ML estimates for known or invented materials (not simulated directly):

When a film of BN (110) (F-43m) on Sr2ZnN2 (110) (I4/mmm) is calculated with ML-r2SCAN+rVV10 with HSE06 band edges, the valence offset (film less substrate) is -1.76 eV.
We ran ML-r2SCAN+rVV10 with HSE06 band edges on a film of MgS (100) (Fm-3m) on MoS2 (0001) (P6_3/mmc) and found that its valence offset (film less substrate) is -0.26 eV.
When a film of YPO4 (100) (I4_1/amd) on CdGeAs2 (100) (I-42d) is calculated with ML-r2SCAN+rVV10 with HSE06 band edges, the valence offset (film less substrate) is -4.15 eV.
When a film of GaSe (0001) (P6_3/mmc) on KI (100) (Fm-3m) is calculated with ML-r2SCAN+rVV10 with HSE06 band edges, the valence offset (film less substrate) is 0.60 eV.
We ran ML-r2SCAN+rVV10 with HSE06 band edges on a film of Y2O3 (110) (Ia-3) on Ba2CaWO6 (001) (I4/m) and found that its valence offset (film less substrate) is -0.05 eV.
We ran ML-r2SCAN+rVV10 with HSE06 band edges on a film of KBr (100) (Fm-3m) on BaZrO3 (100) (Pm-3m) and found that its valence offset (film less substrate) is 0.17 eV.
When a film of AgI (110) (F-43m) on ZrO2 (111) (Fm-3m) is calculated with ML-r2SCAN+rVV10 with HSE06 band edges, the valence offset (film less substrate) is 2.21 eV.
We ran ML-r2SCAN+rVV10 with HSE06 band edges on a film of CaTe (100) (Fm-3m) on Na3OCl (110) (Pm-3m) and found that its valence offset (film less substrate) is 1.25 eV.
We ran ML-r2SCAN+rVV10 with HSE06 band edges on a film of Ag3AsSe3 (11-20) (R3c) on SrO (100) (Fm-3m) and found that its valence offset (film less substrate) is 1.58 eV.
When a film of AuBr (001) (P4_2/ncm) on Cu2WS4 (001) (I-42m) is calculated with ML-r2SCAN+rVV10 with HSE06 band edges, the valence offset (film less substrate) is 0.59 eV.
When a film of YScO3 (100) (Pnma) on BaTiO3 (11-20) (R3m) is calculated with ML-r2SCAN+rVV10 with HSE06 band edges, the valence offset (film less substrate) is -0.01 eV.
When a film of PbS (110) (Fm-3m) on RbErS2 (10-14) (R-3m) is calculated with ML-r2SCAN+rVV10 with HSE06 band edges (remark: 4f levels left out), the valence offset (film less substrate) is 1.15 eV.
When a film of InGaAs2 (001) (P-4m2) [zincblende (100)] on Si (110) (Fd-3m), coincidence cell 2 is calculated with ML-r2SCAN+rVV10 with HSE06 band edges, the valence offset (film less substrate) is 0.16 eV.
When a film of Sc2O2S (0001) (P6_3/mmc) on PrAlO3 (11-20) (R-3c) is calculated with ML-r2SCAN+rVV10 with HSE06 band edges (remark: 4f levels left out), the valence offset (film less substrate) is 1.62 eV.
When R-3m KPrS2(10-14) on F-43m CdSe(111)A is calculated with ML-r2SCAN+rVV10 with HSE06 band edges (remark: 4f levels left out), the valence offset (film less substrate) is -0.77 eV.
When a film of HfSiO4 (100) (I4_1/amd) on MoS2 (0001) (P6_3/mmc) is calculated with ML-r2SCAN+rVV10 with HSE06 band edges, the valence offset (film less substrate) is -3.39 eV.
We ran ML-r2SCAN+rVV10 with HSE06 band edges on a film of PbF2 (110) (Fm-3m) on HfO2 (110) (Fm-3m) and found that its valence offset (film less substrate) is -0.67 eV.
We ran ML-r2SCAN+rVV10 with HSE06 band edges on a film of As2Se3 (010) (P2_1/c) on Si (100) (Fd-3m) and found that its valence offset (film less substrate) is -0.31 eV.
We ran ML-r2SCAN+rVV10 with HSE06 band edges on a film of MgSe (100) (Fm-3m) on Ca3WO6 (10-1) (P2_1/c), coincidence cell 2 and found that its valence offset (film less substrate) is 2.24 eV.
We ran ML-r2SCAN+rVV10 with HSE06 band edges on a film of YAlO3 (110) (Pnma) on K2HgO2 (001) (I4/mmm), coincidence cell 2 and found that its valence offset (film less substrate) is -1.02 eV.
When a film of Ba2PbO4 (112) (I4/mmm) on WSe2 (0001) (P6_3/mmc) is calculated with ML-r2SCAN+rVV10 with HSE06 band edges, the valence offset (film less substrate) is -0.96 eV.
When a film of CaF2 (111) (Fm-3m) on Pd3P2S8 (0001) (P-3m1), coincidence cell 2 is calculated with ML-r2SCAN+rVV10 with HSE06 band edges, the valence offset (film less substrate) is -2.42 eV.
When a film of LiI (100) (Fm-3m) on Sr2In2O5 (100) (Ima2) is calculated with ML-r2SCAN+rVV10 with HSE06 band edges, the valence offset (film less substrate) is -0.63 eV.
We ran ML-r2SCAN+rVV10 with HSE06 band edges on a film of ThO2 (110) (Fm-3m) on TbVO4 (100) (I4_1/amd) (remark: 4f levels left out) and found that its valence offset (film less substrate) is 0.92 eV.